Estimates for ideal, clean interfaces

surrogate r2SCAN+rVV10 predicts that Cs2SnCl6(100) (Fm-3m)/K2PdCl4(001) (P4/mmm) has a separation work of 0.5 J/m2.
surrogate r2SCAN+rVV10 gives TmTl(111) (Pm-3m)/Ag(110) (Fm-3m) a separation work of 2 J/m2.